formula  space group  method  remark  result
a-Te0.44Pb0.3La0.13Al0.13O1.57  -  ML-r2SCAN+rVV10  a learned potential made the glass  ΔE_f -1.77 eV/atom
zinc platinum chromium oxide (ZnPtCrO3)  Cmmm  ML-r2SCAN+U  without LO-TO splitting  ω_max(Γ) 684 cm-1
a-Bi0.47Ga0.26Zr0.16Sc0.11O1.58  -  ML-r2SCAN+rVV10  a learned potential made the glass  density 6.93 g cm⁻³
NaSbO3/Ba0.5Sr0.5Hf0.25Ti0.75O3, (001) orientation, at the in-plane lattice constant of LaAl0.5Ga0.5O3  -  an ML model of a dielectric-dependent hybrid+SOC  this method failed a lab check  VBO (NaSbO3 relative to Ba0.5Sr0.5Hf0.25Ti0.75O3) -1.10 eV